Learned estimates of DFT results for known or invented materials (not first-principles results)

Crystal  Symmetry  Theory  Widest phonon gap [cm-1]
Sm3AlS6  Cmc21  ML-r2SCAN  47